Estimated by a model fitted to DFT

crystal & space group & system & method & result \\
\hline
β-Si3N4 & P63/m & P on N's site next to interstitial Fe & ML-estimated HSE06 & binding energy (positive if they attract) (P_N(0) + Fe_i(+1) → P_N–Fe_i(+1)) 0.56 eV \\
4H-SiC & - & vanadium-for-Si substitution neighboring a Ti-for-Si substitution & surrogate HSE06 & binding energy (positive if they attract) (Ti_Si(0) + vanadium_Si(0) → Ti_Si–vanadium_Si(0)) 0.21 eV \\
monoclinic HfO2 & P21/c & Sr on Hf's site next to interstitial Ni & surrogate HSE06 & binding energy (positive if they attract) (between neutral defects) 4.55 eV \\
monoclinic ZrO2 & P21/c & Ta on Zr's site next to Zn on Zr's site & ML-estimated HSE06 & binding energy (positive if they attract) (Fermi level at the host's own trapped hole's level) -0.03 eV \\
h-BN & P63/mmc, no. 194 & Sr–B defect pair (Sr_B–B_N) & surrogate HSE06 & binding energy (positive if they attract) (between neutral defects) 2.63 eV \\
romarchite (SnO) & - & Hf–Ga defect pair (Hf_Sn–Ga_O) & estimated HSE06 & binding energy (positive if they attract) (Ga_O(+3) + Hf_Sn(0) → Ga_O–Hf_Sn(+3)) 0.24 eV \\
wurtzite AlN & P63mc & Si on N's site next to interstitial Al & estimated HSE06 & binding energy (positive if they attract) (Si_N(+1) + Al_i(+3) → Si_N–Al_i(+4)) -0.09 eV \\
alpha-Al2O3 & R-3c & vacancy of O next to interstitial Mn & surrogate HSE06 & binding energy (positive if they attract) (Fermi level at the conduction band's bottom) 2 eV \\
zinc-blende GaAs & F-43m, no. 216 & Li–As defect pair (Li_i–As_i) & estimated HSE06 & binding energy (positive if they attract) (Fermi level at the conduction band's bottom) 0.81 eV \\
hexagonal GaN & - & Cr–O defect pair (Cr_i–O_N) & ML-HSE06 & binding energy (positive if they attract) (O_N(+1) + Cr_i(0) + e⁻ → O_N–Cr_i(0)) 0.37 eV \\
zincite (ZnO) & - & Sr–Sr defect pair (Sr_Zn–Sr_Zn) & ML-HSE06 & binding energy (positive if they attract) (between neutral defects) -0.1 eV \\
monoclinic Ga2O3 & - & Fe–Sr defect pair (Fe_i–Sr_Ga) & surrogate HSE06 & binding energy (positive if they attract) (Sr_Ga(-1) + Fe_i(+1) → Sr_Ga–Fe_i(0)) 0.5 eV \\
bixbyite In2O3 & Ia-3 & C on O's site next to interstitial O & surrogate HSE06 & binding energy (positive if they attract) (C_O(+4) + O_i(0) → C_O–O_i(+4)) 3.01 eV \\
C & Fd-3m, no. 227 & Ga–As defect pair (Ga_C–As_C) & surrogate HSE06 & binding energy (positive if they attract) (As_C(+1) + Ga_C(0) → As_C–Ga_C(+1)) -0.23 eV \\
rutile GeO2 & - & C–Hf defect pair (C_i–Hf_Ge) & ML-estimated HSE06 & binding energy (positive if they attract) (Fermi level at the conduction band's bottom) 0.47 eV \\
c-Si & - & vanadium interstitial neighboring a Li interstitial & estimated HSE06 & binding energy (positive if they attract) (between neutral defects) 0.65 eV \\
diamond-cubic Ge & - & Na–Se defect pair (Na_i–Se_Ge) & estimated HSE06 & binding energy (positive if they attract) (Fermi level at the conduction band's bottom) 0.22 eV \\
alpha-quartz SiO2 & P3221, no. 154 & K–F defect pair (K_i–F_O) & ML-predicted HSE06 & binding energy (positive if they attract) (between neutral defects) 4.34 eV \\
zinc-blende ZnS & - & vacancy–Hf defect pair (V_S–Hf_Zn) & ML-HSE06 & binding energy (positive if they attract) (Hf_Zn(+1) + v_S(0) → Hf_Zn–v_S(+1)) 1.24 eV \\
rock-salt MgO & - & K–B defect pair (K_Mg–B_Mg) & ML-estimated HSE06 & binding energy (positive if they attract) (B_Mg(0) + K_Mg(-1) → B_Mg–K_Mg(-1)) 0.67 eV \\
C-type Sc2O3 & - & H–C defect pair (H_i–C_Sc) & estimated HSE06 & binding energy (positive if they attract) (between neutral defects) 5.3 eV \\
tungstenite (WS2) & P63/mmc, no. 194 & O–Nb defect pair (O_i–Nb_W) & ML-predicted HSE06 & binding energy (positive if they attract) (between neutral defects) 0.21 eV \\
Cu2O & Pn-3m, no. 224 & Cu–Hf defect pair (Cu_i–Hf_Cu) & ML-HSE06 & binding energy (positive if they attract) (Hf_Cu(0) + Cu_i(0) → Hf_Cu–Cu_i(0)) 1.35 eV \\
cubic Y2O3 & Ia-3, no. 206 & Cl–Lu defect pair (Cl_i–Lu_Y) & estimated HSE06 & binding energy (positive if they attract) (between neutral defects) 0.19 eV \\
zinc-blende Si0.5Ge0.5 & - & C–Al defect pair (C_Si–Al_Ge), chemically ordered alloy & ML-predicted HSE06 & binding energy (positive if they attract) (Fermi level at mid-gap) 0.38 eV \\